{"formula": "rhombohedral Al4La3SrO12", "sg": "R-3m", "xc": "ML-DFT (r2SCAN)", "predicted band gap with spin-orbit coupling [eV]": 0.0}
{"formula": "orthorhombic Cd2KF5", "sg": "Cmcm", "xc": "ML-r2SCAN+rVV10 shifted to the HSE06 gap", "onset of direct absorption at 10 per μm [eV]": 7.0}
{"formula": "tetragonal ZnSr2SbAs", "sg": "P4_1", "xc": "ML-r2SCAN+rVV10", "distance to the next valence band [eV]": 0.21}
{"formula": "cubic Al20V2Sr", "sg": "Fd-3m", "case": "neutral vanadium vacancy (Vac_V), under vanadium-rich conditions", "xc": "ML-DFT (r2SCAN)", "unrelaxed formation energy [eV]": 2.4}
{"formula": "hexagonal InAl7Hf7C15", "sg": "P6/mmm", "xc": "ML-DFT (r2SCAN)", "Debye temperature [K]": 604}
{"formula": "triclinic C26H32Cl2N4NiO2", "sg": "P-1", "xc": "ML-r2SCAN+rVV10", "Young's modulus [GPa]": 15}
{"formula": "cubic Ba6TiSnH18Pd4", "sg": "F-43m", "xc": "ML-DFT (r2SCAN)", "largest longitudinal d [pC/N]": 6}
{"formula": "orthorhombic BiAu2GeS4", "sg": "Pmn2_1", "xc": "ML-r2SCAN+rVV10", "cohesive energy with spin-orbit coupling [eV/atom]": 3.3}